Estimated by a model fitted to DFT

[ML-predicted r²SCAN+rVV10] Cs(111) deposited on In(101): interface separation energy = 0.66 J/m^2